# Surrogate-model predictions for real and hypothetical materials (not first-principles results)

At the ML-r2SCAN level, monoclinic CsKTiO₃ [#11] shows a spacing of the two lowest CBs of 0.14 eV.